Properties predicted by machine learning for materials that may not exist:

With ML-r2SCAN+D3, we obtain for melt-quenched amorphous Si–As–S (9 at.% Si, 20 at.% As and 71 at.% S) (remark: a learned potential made the glass) an estimated band gap excluding tail states of 2.36 eV. Calculations on melt-quenched amorphous Ge–Sb–Se (33 at.% Ge, 8 at.% Sb and 59 at.% Se) with ML-r2SCAN+D3 (remark: a learned potential made the glass) yield an estimated band gap excluding tail states of 1.60 eV. Calculations on amorphous Sb15Ge10As75 with ML-HSE06 (remark: a learned potential made the glass) yield an estimated band gap excluding tail states of 1.54 eV. With ML-r²SCAN, we obtain for melt-quenched amorphous SiSrAlOx (Si:Sr:Al = 66:20:14) (remark: a learned potential made the glass) an estimated energy gap including band tails of 4.43 eV. Calculations on melt-quenched amorphous ScSiLaOx (Sc:Si:La = 51:41:8) with ML-r²SCAN (remark: a learned potential made the glass) yield an estimated energy gap including band tails of 4.29 eV. With ML-r2SCAN+D3, we obtain for melt-quenched amorphous Ge–Te–S (21 at.% Ge, 14 at.% Te and 65 at.% S) (remark: a learned potential made the glass) an estimated band gap excluding tail states of 1.87 eV. With ML-HSE06, we obtain for melt-quenched amorphous Ge–Si–As–Te (24 at.% Ge, 9 at.% Si, 12 at.% As and 55 at.% Te) (remark: a learned potential made the glass) an estimated band gap excluding tail states of 1.37 eV. Calculations on amorphous As26Ge7Al5Se62 with ML-HSE06 (remark: a learned potential made the glass) yield an estimated band gap excluding tail states of 2.29 eV. With ML-r²SCAN, we obtain for melt-quenched amorphous ScAlTiYOx (Sc:Al:Ti:Y = 40:40:14:6) (remark: a learned potential made the glass) an estimated energy gap including band tails of 3.40 eV. Calculations on amorphous As25Si9Te54S12 with ML-r2SCAN+D3 (remark: a learned potential made the glass) yield an estimated band gap excluding tail states of 1.18 eV. Calculations on melt-quenched amorphous Si-Al-O-N (cation ratio Si:Al = 52:48, N/(N+O) = 0.05) with ML-r²SCAN (remark: a learned potential made the glass) yield an estimated energy gap including band tails of 4.04 eV. Calculations on melt-quenched amorphous Ga–Ge–Se (7 at.% Ga, 23 at.% Ge and 70 at.% Se) with ML-HSE06 (remark: a learned potential made the glass) yield an estimated band gap excluding tail states of 2.24 eV. Calculations on melt-quenched amorphous Sc-Si-O-N (cation ratio Sc:Si = 51:49, N/(N+O) = 0.32) with ML-HSE06 (remark: a learned potential made the glass) yield an estimated energy gap including band tails of 4.16 eV. With ML-r2SCAN+D3, we obtain for melt-quenched amorphous Ta–Ge–Se–S (6 at.% Ta, 21 at.% Ge, 15 at.% Se and 58 at.% S) (remark: a learned potential made the glass) an estimated band gap excluding tail states of 2.08 eV. Calculations on melt-quenched amorphous Si-Y-O-N (cation ratio Si:Y = 91:9, N/(N+O) = 0.32) with ML-HSE06 (remark: a learned potential made the glass) yield an estimated energy gap including band tails of 4.57 eV. With ML-r²SCAN, we obtain for melt-quenched amorphous AlSiTiOx (Al:Si:Ti = 63:32:5) (remark: a learned potential made the glass) an estimated energy gap including band tails of 3.29 eV.